Approximate values: calculated results with some random noise added.

Using approximate hybrid DFT (HSE06), we find that the binding energy of the complex (Ge_Al⁺ + H_i⁻ -> (Ge_Al-H_i)⁰, isolated defects minus complex) for the H–Ge complex (H_i–Ge_Al) in corundum (aluminum oxide) is 1.2 eV.
At the approximate PBE0 level, the binding energy of the complex (Li_Al²⁻ + Mg_Al⁻ -> (Li_Al-Mg_Al)³⁻, isolated defects minus complex) for the Mg–Li complex (Mg_Al–Li_Al) in wurtzite aluminum nitride (#186) is about -1.38 eV.
As for Mg on Hf's site next to N on O's site in HfO2 (Pca21) (remark: the host may rearrange around Mg_Hf–N_O(+5); Mg_Hf–N_O(+5) may not be converged; the host may rearrange around Mg_Hf(0); the host may rearrange around N_O(+5); N_O(+5) may not be converged), the binding energy of the complex (Mg_Hf⁰ + N_O⁵⁺ -> (Mg_Hf-N_O)⁵⁺, isolated defects minus complex) with approximate DFT (r2SCAN) comes out at 2.93 eV.
If you need the binding energy of the complex (Cl_C³⁺ + Mg_Si²⁻ -> (Cl_C-Mg_Si)⁺, isolated defects minus complex) for Cl on C's site next to Mg on Si's site in 4H-SiC (P63mc), approximate hybrid DFT (HSE06) gives about 3.6 eV.
Here the binding energy of the complex (V_O⁻ + V_O⁰ -> (V_O-V_O)⁻, isolated defects minus complex) for the vacancy–vacancy complex (V_O–V_O) in cubic yttria (#206) is given by approximate PBE0 as about 0.35 eV.
The binding energy of the complex (Si_Hf⁰ + W_Hf⁻ -> (Si_Hf-W_Hf)⁻, isolated defects minus complex) obtained with approximate PBE0 for the W–Si complex (W_Hf–Si_Hf) in monoclinic ordered Hf0.5Zr0.5O2 (#7, chemically ordered alloy) is about 0.1 eV.
The approximate DFT (r2SCAN) binding energy of the complex (Li_Ga²⁻ + Li_Ga²⁻ -> (Li_Ga-Li_Ga)⁴⁻, isolated defects minus complex) for Li on Ga's site next to Li on Ga's site in wurtzite GaN (P63mc) (remark: Li_Ga–Li_Ga(-4) may not be converged) is -1.64 eV.
At the approximate PBE0 level, the binding energy of the complex (B_Si⁻ + H_i⁻ -> (B_Si-H_i)²⁻, isolated defects minus complex) for the H–B complex (H_i–B_Si) in beta-silicon nitride (#176) is about -0.38 eV.
In the case of the vacancy–vacancy complex (V_Sr–V_O) in tetragonal STO (#140) (remark: sensitive to the host's soft mode; the perfect host can distort, which the reference lacks), the binding energy of the complex (EF at the CBM, isolated defects minus complex) from approximate hybrid DFT (HSE06) is about 0.2 eV.
Next is the C–C complex (C_N–C_N) in hexagonal gallium(III) nitride, where approximate DFT (r2SCAN) puts the binding energy of the complex (C_N⁻ + C_N⁻ -> (C_N-C_N)²⁻, isolated defects minus complex) at -0.39 eV.
The short answer is that the approximate hybrid DFT (HSE06) binding energy of the complex (EF at the VBM, isolated defects minus complex) for Al on Ge's site next to Ga on Ge's site in diamond-cubic Ge (Fd-3m) (remark: Al_Ge–Ga_Ge(0) may not be converged) is about -0.2 eV.
The entry for Ag on Zn's site next to Cl on O's site in wurtzite ZnO (P63mc) records the approximate hybrid DFT (HSE06) binding energy of the complex (Ag_Zn⁰ + Cl_O⁺ -> (Ag_Zn-Cl_O)⁺, isolated defects minus complex) as 0.54 eV.
Evaluating the binding energy of the complex (EF at the CBM, isolated defects minus complex) for Ga on Si's site next to Sn on Ge's site in zinc-blende SiGe (F-43m, an ordered alloy) (remark: Sn_Ge(0) can rearrange into a lower defect) with approximate hybrid DFT (HSE06) gives -0.2 eV.
With the approximate PBE0 functional, the binding energy of the complex (Nb_Hf⁻ + Zr_Hf⁰ -> (Nb_Hf-Zr_Hf)⁻, isolated defects minus complex) for the Zr–Nb complex (Zr_Hf–Nb_Hf) in monoclinic hafnia (#14) works out to 0.2 eV.
The binding energy of the complex (Sn_Ga⁺ + O_i⁰ -> (Sn_Ga-O_i)⁺, isolated defects minus complex) obtained with approximate PBE0 for the O–Sn complex (O_i–Sn_Ga) in monoclinic IGZO (#10, chemically ordered alloy) (remark: Sn_Ga–O_i(+1) is lower with its parts further apart) is -0.2 eV.
For the Zn–Ga complex (Zn_Al–Ga_Al) in α-aluminum oxide, the approximate hybrid DFT (HSE06) binding energy of the complex (EF at midgap, isolated defects minus complex) is 0.22 eV.
Checked the approximate hybrid DFT (HSE06) binding energy of the complex (As_Si⁺ + O_C⁺ -> (As_Si-O_C)²⁺, isolated defects minus complex) for the O–As complex (O_C–As_Si) in 4H-silicon carbide and got 0.54 eV.
